Calculated results with some random noise added

* diamond cubic Si (Fd-3m), In on Si's site next to interstitial O: approximate HSE binding energy of the complex for In_Si⁰ + O_i⁰ + h⁺ -> (In_Si-O_i)¹⁺ (energy released on pairing) 0.29 eV
* 4H-SiC (P63mc), vanadium (V, which isn't a vacancy) on Si's site next to interstitial H: approximate HSE E(1+/0) - E_VBM 0.92 eV
* ZnSe (F-43m), Al migration by the vacancy mechanism, zinc-blende, on Zn's site, paired with a vacancy of Zn, charge -1: approximate HSE E_mig for 3D diffusion 1.63 eV
* low quartz (SiO2), complex formed by a Ga-on-Si substitution and a C-on-O substitution: approximate HSE (remark: C_O–Ga_Si can rearrange into a lower defect) E(1-/2-) - E_VBM 5.87 eV
* bixbyite In2O3 (Ia-3), Al on In's site next to Zr on In's site: approximate HSE binding energy of the complex for EF = Ev + Eg/2 (energy released on pairing) 0.16 eV
* m-HfO2, complex formed by an Y-on-Hf substitution and a Ca-on-Hf substitution: approximate HSE binding energy of the complex for EF = Ev + Eg/2 (energy released on pairing) -0.13 eV
* beta-Ga2O3 (C2/m), Be on Ga's site next to Li on Ga's site: approximate HSE binding energy of the complex for Be_Ga⁰ + Li_Ga⁰ -> (Be_Ga-Li_Ga)⁰ (energy released on pairing) 0.59 eV
* alpha-Al2O3 (R-3c), Cl on O's site next to Y on Al's site: approximate HSE binding energy of the complex for EF = Ev + Eg/2 (energy released on pairing) 0.46 eV
* GaAs, Al diffusing interstitially, charge state +1: approximate HSE E_mig for 3D diffusion 0.99 eV
* c-BN, complex formed by a N-site vacancy and a C-on-B substitution: approximate HSE (remark: C_B–v_N can rearrange into a lower defect; v_N can rearrange into a lower defect) binding energy of the complex for C_B¹⁺ + V_N¹⁺ -> (C_B-V_N)²⁺ (energy released on pairing) -0.14 eV
* diamond (C), complex formed by a H interstitial defect and substitutional N: approximate HSE binding energy of the complex for N_C¹⁺ + H_i⁰ -> (N_C-H_i)¹⁺ (energy released on pairing) 0.9 eV
* wurtzite AlN (P63mc), S on N's site next to Si on Al's site: approximate HSE binding energy of the complex for neutral pair from neutral constituents (energy released on pairing) 1.4 eV
* ZrO2 (P21/c), H migration by the interstitial mechanism, monoclinic, charge +1: approximate r²SCAN energy barrier for migration within the (1 0 0) plane 0.09 eV
* β-Si3N4 (P6_3/m), Al diffusing interstitially, charge state +3: approximate r²SCAN E_mig along [0 0 1] 0.22 eV
* wurtzite GaN (P63mc), Li on Ga's site next to interstitial F: approximate HSE (remark: Li_Ga–F_i(0) can rearrange into a lower defect; Li_Ga–F_i can rearrange into a lower defect; F_i can rearrange into a lower defect) binding energy of the complex for Li_Ga¹⁻ + F_i¹⁺ -> (Li_Ga-F_i)⁰ (energy released on pairing) 2.98 eV
* orthorhombic Si2N2O (Cmc2_1), In diffusing interstitially, charge state +1: approximate r²SCAN E_mig along [0 0 1] 0.78 eV
* ordered Hf0.5Zr0.5O2 (Pc), complex formed by a Ti-on-Hf substitution and a C-on-O substitution, chemically ordered alloy: approximate HSE binding energy of the complex for neutral pair from neutral constituents (energy released on pairing) 1.15 eV
* CdTe, complex formed by a P-on-Te substitution and an Ag-on-Cd substitution: approximate HSE (remark: the host may rearrange around Ag_Cd–P_Te(0)) E(0/1-) - E_VBM 0.71 eV
* alpha-quartz GeO2 (P3121), P on Ge's site next to a vacancy of O: approximate HSE binding energy of the complex for P_Ge¹⁺ + V_O⁰ -> (P_Ge-V_O)¹⁺ (energy released on pairing) -1.19 eV
* zinc-blende BAs (F-43m), W diffusing interstitially, charge state 0: approximate r²SCAN (remark: In r2SCAN the search met a form with two or more host atoms on other elements' sites, 2.8 eV under the path's top) E_mig for 3D diffusion 3.16 eV
* cubic Y2O3, complex formed by the O self-interstitial and a Hf-on-Y substitution: approximate HSE binding energy of the complex for Hf_Y¹⁺ + O_i¹⁺ -> (Hf_Y-O_i)²⁺ (energy released on pairing) 0.06 eV
* 2H-MoS2, complex formed by a Re-on-Mo substitution and a C-on-S substitution: approximate HSE E(1+/0) - E_VBM 0.5 eV
* ZnS (F-43m), Al migration by the vacancy mechanism, zinc-blende, on Zn's site, paired with a vacancy of Zn, charge -1: approximate r²SCAN E_mig for 3D diffusion 0.94 eV
* rutile (TiO2), complex formed by an O-site vacancy and an Al-on-Ti substitution: approximate HSE (remark: sensitive to the host's soft mode) binding energy of the complex for Al_Ti¹⁻ + V_O²⁺ -> (Al_Ti-V_O)¹⁺ (energy released on pairing) -0.1 eV